Approximate values from a learned model for real and hypothetical materials.

With ML-r2SCAN+rVV10, we obtain for CuZn(110) on top of SrO-terminated SrTiO3(001) (cubic perovskite structure) (remark: this method failed a lab check) an ideal work of separation (W_sep) of 0.81 J/m2.
With ML-r2SCAN+rVV10, we obtain for V(110) on PtSi(210) (MnP structure) (remark: this method failed a lab check) an ideal work of separation (W_sep) of 4.02 J/m2.